# Properties predicted by machine learning for known or invented materials (not first-principles results)

Task: estimate the ML-r2SCAN+rVV10 with HSE06 band edges result for Bi(0001) on ZnTiO3(10−14) (ilmenite structure).
Answer: φ$_{Bn}$ 1.12 eV

Task: estimate the ML-r2SCAN+rVV10 with HSE06 band edges result for Ti (0001) on a Li$_2$O (111) substrate.
Answer: φ$_{Bn}$ 3.52 eV